# Machine-learning estimates for known or invented materials (not calculations)

Task: estimate the ML-r²SCAN result for orthorhombic SrSc₂SiO₆ (Cmc2₁).
Answer: conduction-band effective mass 2.3 m0

Task: estimate the ML-r²SCAN+U result for Ba4AlCd4GaF22 (P32).
Answer: conduction-band effective mass 0.6 m0